Values estimated by a neural network (not simulated directly).

ML-HSE06 + spin-orbit coupling run on GaAs/GaP interface, pseudomorphic on GaAs(001) (remark: this method failed a lab check) finished: hole barrier from the first layer into the second = 0.3 eV
ML-HSE06 + spin-orbit coupling run on In₀.₀₆₂₅Al₀.₀₆₂₅Ga₀.₈₇₅As₀.₉₃₇₅Sb₀.₀₆₂₅/In₀.₃₇₅Ga₀.₆₂₅As₀.₃₇₅P₀.₆₂₅ interface, pseudomorphic on GaAs(001) (remark: this method failed a lab check) finished: hole barrier from the first layer into the second = 0.3 eV
ML-HSE06 + spin-orbit coupling run on InₓGa₁₋ₓAs (x = 0.75)/AlAs₁₋ₓSbₓ (x = 0.5) interface, pseudomorphic on GaSb(001) (remark: this method failed a lab check) finished: hole barrier from the first layer into the second = 0.1 eV
ML-HSE06 + spin-orbit coupling run on In0.5Al0.5As/Hg0.4375Cd0.0625Mg0.5S0.8125Se0.125Te0.0625 on InP(001) (remark: this method failed a lab check) finished: hole barrier from the first layer into the second = 0.8 eV